Note: every value here is a machine-learned estimate of the named method's result; none was calculated or measured. Some random noise has been added.

Result for the Ru–Zr complex (Ru_i–Zr_i) in 2H-molybdenum disulfide (P6_3/mmc), surrogate HSE06 level, binding energy of the complex (energy released on pairing) for neutral pair from neutral constituents: 0.5 eV.
The entry for Zn on Y's site next to interstitial B in cubic Y2O3 (Ia-3) records the surrogate HSE06 binding energy (positive if they attract) (between neutral defects) as 5.9 eV.
As for the Sc–Br complex (Scᵢ–Br_O) in hexagonal lanthanum(III) oxide, the E_bind for neutral pair from neutral constituents (positive = bound) with surrogate HSE06 comes out at about -0.20 eV.
Modelling the Na_Ca–Hᵢ complex in CaF₂ (Fm3̄m) with surrogate HSE06, one finds that the binding energy of the complex (positive = bound) for neutral defects is 6.95 eV.
Q: What is the surrogate HSE06 binding energy (positive if they attract) (between neutral defects) for Br on O's site next to Hf on Sn's site in rutile SnO2 (P42/mnm)? A: 0.6 eV.
Our surrogate HSE06 estimate of the complex binding energy (neutral defects, > 0 is attractive) for a Cl–Ag defect pair (Cl$_\text{i}$–Ag$_\text{Mg}$) in MgO is about 1.1 eV.
The surrogate HSE06 value of the Eb for neutral defects (energy cost of separating the pair) for the Au_i–Ru_Sc complex in cubic Sc2O3 (Ia-3) is about 0.9 eV.
Density functional theory with surrogate HSE06 puts the pairing energy for neutral defects (energy released on pairing) for a pair made of Bi at the Ce position and a vacancy on the O sublattice in fluorite ceric oxide at 1.1 eV.
Surrogate HSE06 puts the binding energy (positive if they attract) (between neutral defects) for Au on Zn's site next to interstitial Cu in ZnTe (F-43m) at 1.96 eV.
The surrogate HSE06 value of the Eb (positive if bound) for neutral defects for the V_Y-In_Y complex in cubic yttrium oxide is -0.4 eV.
Our surrogate HSE06 estimate of the binding energy (> 0 is attractive) for neutral defects for the vacancy–titanium complex (v_O–Ti_i) in wurtzite ZnO is about 1.0 eV.
